Estimates, from a fitted model

For each compound: ML-estimated band gap E_g [electron volts]; ML-estimated Debye temperature θ_D [K]
Li₅Rb₃Sb₈Se₄S₁₂: 1.66 190
Sn₀.₄₁Ge₀.₅₉Se: 0.96 200
CoS₀.₇₅O₀.₂₅: 0.76 340
Sr2BiSbO6: 2.81 380
hafnium tin oxide Hf₀.₁₅Sn₀.₈₅O₂: 4.13 530
AlBAs₂: 1.78 470
sodium tin sulfide Na₂Sn₂S₅: 2.19 240
Si₀.₂Ge₀.₈O₂: 5.52 420